Estimates, from a fitted model

# ML-estimated formation enthalpy [eV/atom]; ML-estimated Debye temperature [kelvins]; ML-estimated bulk modulus B [GPa]; ML-estimated thermal conductivity [W/mK]; ML-estimated rigidity modulus [GPa]
BaAl2Sn2: -0.45, 245, 46, 3.43, 23.9
Fe8O15: -1.40, 603, 180, 16.0, 79
Sr₂NbBiB₂O₉: -2.76, 384, 90, 1.21, 42.3
Ho2S: -1.49, 257, 77, 10.7, 41.7
TbH₁₂S₆Cl₃: -0.59, 216, 13, 1.11, 6.4
Nb5Se6: -0.94, 275, 90, 2.16, 48.1
Bi₂Lu (#63): -0.56, 151, 59, 16.0, 24.0
Pb₂SeN₄: 0.35, 179, 33, 1.94, 15.6
SbP5: -0.02, 281, 33, 7.1, 23.9
AlH₀.₄₈Si₁.₄₄ (#225): 0.01, 449, 68, 18.0, 35.9
Rb₃Ga₁₁: -0.21, 252, 38, 14.8, 23.0
MgTeH6O7: -1.39, 487, 54, 2.13, 33.8
Zn₃AsCl₃: -1.03, 240, 34, 1.28, 17.2
BaSnS3: -1.36, 269, 53, 1.02, 27.6
NaTbF4: -3.99, 375, 78, 4.12, 35.2
Mg4Pd2N: -0.68, 360, 100, 27.3, 45.7
Mn₂Zn₆C₆N₆O₁₁: -1.14, 377, 80, 2.42, 28.3
Ni₈₅Pt₁₅: -0.07, 398, 200, 113, 83
F₈MnPtZn: -2.15, 290, 41, 1.73, 24.7
CeNi₀.₀₉Pt₂.₉₁: -0.93, 226, 170, 3.50, 53
Au₃S₄: -0.02, 157, 29, 2.18, 14.0
Rb₃CeN₂: -0.49, 167, 29, 1.53, 10.9
CaPt: -0.86, 230, 90, 92, 32.0
Ge₆K₂O₁₅Ru: -1.90, 376, 66, 2.42, 31.6